# Neural-network predictions for possibly hypothetical materials (not simulated directly)

We ran ML-DFT (r2SCAN) on Ti4PN2S (space group P-6m2) and found that its modulus of rigidity is 135 GPa.